Surrogate-model predictions

Compound; Functional; Remark; Result
cubic GeTe(110) on top of cubic HfO2(110); surrogate r2SCAN+rVV10; -; ideal work of separation (W_sep) 0.8 J/m^2
P63/mmc InSe(0001) on Fm-3m Rb2O(111); surrogate r2SCAN+rVV10; -; ideal work of separation (W_sep) 0.3 J/m^2
I4/mmm NbPd3(001) on Pm-3m TmTl(110); surrogate r2SCAN+rVV10; -; ideal work of separation (W_sep) 3.2 J/m^2
R-3m NiCl2(0001) on Cmcm CaSO4(001); surrogate r2SCAN+rVV10; -; ideal work of separation (W_sep) 0.2 J/m^2
cubic TiCoSb(110) on top of orthorhombic Sr2SnS4(100); surrogate r2SCAN+rVV10; -; ideal work of separation (W_sep) 1.1 J/m^2
oP10-CrB4(100) on top of hexagonal NbAu2(10-10); surrogate r2SCAN+rVV10; -; ideal work of separation (W_sep) 5.7 J/m^2
W(110) on MgB-ended MgB2(10−14) (aluminium diboride structure); surrogate r2SCAN+rVV10; this method has passed no lab check, and failed one on pairs that react; separation work 3.4 J/m^2
rhombohedral CaSnF6(01-12) on top of cubic AlAs(110); surrogate r2SCAN+rVV10; -; ideal work of separation (W_sep) 0.8 J/m^2
L10 MnPt(001) on top of perovskite Ti3AlC(100); surrogate r2SCAN+rVV10; -; ideal work of separation (W_sep) 4.3 J/m^2
Ti(0001) on a LiAlO2(100) (γ-LiAlO2 type) substrate; surrogate r2SCAN+rVV10; this method failed a lab check: a work of adhesion's change between two substrates; separation work 1.3 J/m^2
tetragonal TaMoN(001) on top of β-SiB3(100); surrogate r2SCAN+rVV10; this method failed a lab check: work of separation; ideal work of separation (W_sep) 2.7 J/m^2
Ti(0001) on a V2C(111) (ζ-Fe2N type) substrate; surrogate r2SCAN+rVV10; this method has passed no lab check, and failed one on pairs that react; separation work 4.6 J/m^2
Fd-3m LaMg2(100) on P-3m1 CaMg2Sb2(10-11); surrogate r2SCAN+rVV10; this method failed a lab check: work of separation; ideal work of separation (W_sep) 1 J/m^2
monoclinic TiO(20-1) on top of cubic ScAuSn(100); surrogate r2SCAN+rVV10; this method failed a lab check: work of separation; ideal work of separation (W_sep) 2.1 J/m^2
I4/mcm Cr5B3(001) on P21/c LaTaO4(011); surrogate r2SCAN+rVV10; this method failed a lab check: work of separation; ideal work of separation (W_sep) 1.8 J/m^2
P4/mbm Hf3Si2(111) on I41md NbP(101); surrogate r2SCAN+rVV10; -; ideal work of separation (W_sep) 3.9 J/m^2
L21 Co2MnAl(111) on top of orthorhombic Bi2O2S(021); surrogate r2SCAN+rVV10; this method failed a lab check: work of separation; ideal work of separation (W_sep) 2.1 J/m^2
Re(0001) on a LiYF4(112) (scheelite type) substrate; surrogate r2SCAN+rVV10; this method failed a lab check: a work of adhesion's change between two substrates; separation work 0.6 J/m^2
orthorhombic LaYO3(001) on top of cubic ScNiBi(110); surrogate r2SCAN+rVV10; -; ideal work of separation (W_sep) 2.1 J/m^2
α-Mg3Sb2(10-11) on top of stannite Cu2CdGeTe4(001); surrogate r2SCAN+rVV10; -; ideal work of separation (W_sep) 0.6 J/m^2
monoclinic Ni3Sn4(20-1) on top of cubic TmAu(100); surrogate r2SCAN+rVV10; -; ideal work of separation (W_sep) 2.8 J/m^2
Imm2 Cu2SnTe3(010) on Fm-3m Al(111); surrogate r2SCAN+rVV10; -; ideal work of separation (W_sep) 0.9 J/m^2
P-62m TaN(11-20) on Cmc21 MoP2(010); surrogate r2SCAN+rVV10; -; ideal work of separation (W_sep) 1.2 J/m^2
Pm-3m TbZn(100) on Fd-3m LuIr2(110); surrogate r2SCAN+rVV10; -; ideal work of separation (W_sep) 4.3 J/m^2